Estimated by a model fitted to DFT

ML-estimated HSE06 run on wurtzite ZnO in P63mc, Na_Zn-Ni_Zn pair (remark: shallow levels aren't counted) finished: position of the +1/0 level above the VBM = 0.53 eV
estimated HSE06 run on zinc-blende GaAs in F-43m, substitutional Si on the Ga sublattice beside Nb at a Ga site (remark: shallow levels aren't counted) finished: position of the +2/+1 level above the VBM = 0.4 eV
surrogate HSE06 run on SiGe, ordered as zinc blende (the real alloy is random), O at a site normally held by Si and substitutional B on the Ge site side by side (remark: shallow levels aren't counted) finished: energy of the +1/0 transition above the valence band top = 0.49 eV
surrogate HSE06 run on diamond, K atom at an interstitial site beside a vacant C site (remark: shallow levels aren't counted) finished: location of ε(+1/0) above the valence band edge = 0.91 eV
ML-predicted HSE06 run on 2H-AlN, B atom occupying an Al site next to a K atom at an interstitial site (remark: shallow levels aren't counted) finished: transition level above valence band (+2/+1) = 0.23 eV
ML-HSE06 run on zinc-blende BAs, Li interstitial directly beside a single P atom replacing B (remark: shallow levels aren't counted) finished: ε(+1/0) above the valence band maximum = 1.73 eV
ML-predicted HSE06 run on polar orthorhombic HfO2, Se replacing an O atom paired with interstitial O (remark: shallow levels aren't counted) finished: -2/-4 level, VBM-referenced = 5.94 eV
ML-estimated HSE06 run on bixbyite In2O3, complex of a Mo atom occupying an In site and a Te_O substitution (remark: shallow levels aren't counted) finished: transition level above valence band (+2/+1) = 2.15 eV
estimated HSE06 run on A-La2O3, complex of a vacant La site and a C_i interstitial (remark: shallow levels aren't counted) finished: ε(+1/-1) referenced to the valence band edge = 3.48 eV
estimated HSE06 run on rock-salt MgO, nearest-neighbour pair of an interstitial N atom and a single Mn atom replacing Mg (remark: shallow levels aren't counted) finished: E(+3/+2) − E_VBM = 0.53 eV
ML-HSE06 run on α-quartz SiO2, Cu atom occupying a Si site paired with a S atom occupying an O site (remark: shallow levels aren't counted) finished: +2/+1 level relative to the VBM = 1.57 eV
ML-predicted HSE06 run on cubic GaP, substitutional In on the Ga site and the H interstitial side by side (remark: shallow levels aren't counted) finished: E(+1/-1) − E_VBM = 1.29 eV